# Properties predicted by machine learning for real and hypothetical materials (not calculations)

| crystal | symmetry | method | remark | predicted change in the smallest direct energy gap per unit volumetric strain [eV] |
|---|---|---|---|---|
| Bi₂FGdO₄ | P4/mmm | ML-r2SCAN meta-GGA | - | 1.63 |
| MoO₁₂Sm₆ | R3̄ | ML-r²SCAN+U | 4f levels left out | 1.69 |
| CoO₆TeTi | P3̄1c | ML-r²SCAN+U | - | 2.23 |
| C₂H₂BrN₃ | Pca2₁ | ML-r²SCAN+rVV10 | - | 1.39 |
| Sr3CaTa2O9 | P-3m1 | ML-r2SCAN meta-GGA | - | -0.93 |
| SrEu2O4 | C2/c | ML-r2SCAN meta-GGA | - | -0.19 |
| AsBCaMgO₆ | P2₁ | ML-r2SCAN meta-GGA | - | -7.95 |
| CdC₂Se₂N₂H₆I₂ | P1̄ | ML-r²SCAN+rVV10 | - | 0.31 |